# Learned estimates of DFT results for real and hypothetical materials (not simulated directly)

| compound | symmetry | system | method | result |
|---|---|---|---|---|
| tetragonal Co<sub>2</sub>In<sub>8</sub>Sc<sub>5</sub>Zr<sub>5</sub> | P4/mmm | indium–cobalt anti-site defect pair, charge: 0 | ML-r²SCAN | swap energy ΔE<sub>swap</sub> for two nearby atoms 1.3 eV |
| trigonal In<sub>2</sub>La<sub>3</sub>Sn | P-3m1 | - | ML-r²SCAN | Drude plasma energy ħΩ_p 3.0 eV |